compound; theory; n-type barrier height [eV]
CuAu(101)/La-terminated X1 oxyorthosilicate-structured La2SiO5(010) stack; ML-r²SCAN+rVV10 with HSE06 band edges; 2.86
Cu(001)/TiO2(001) (anatase type) stack; ML-r²SCAN+rVV10 with HSE06 band edges; 0.16
TiN(001)/scheelite-structured CaMoO4(001) stack; ML-r²SCAN+rVV10 with HSE06 band edges; 0.34
Cd(0001)/Ca-terminated orthorhombic perovskite-structured CaSnO3(010) stack; ML-r²SCAN+rVV10 with HSE06 band edges; 0.71
Sc(0001)/rock salt-structured KCl(110) stack; ML-r²SCAN+rVV10 with HSE06 band edges; 1.01
Au(111)/rhombohedral perovskite-structured LaAlO3(10−10) stack; ML-r²SCAN+rVV10 with HSE06 band edges; 2.56
Cd(0001)/X2 oxyorthosilicate-structured Y2SiO5(−111) stack; ML-r²SCAN+rVV10 with HSE06 band edges; 2.81
Ni(111)/bixbyite-structured Y2O3(110) stack; ML-r²SCAN+rVV10 with HSE06 band edges; 2.45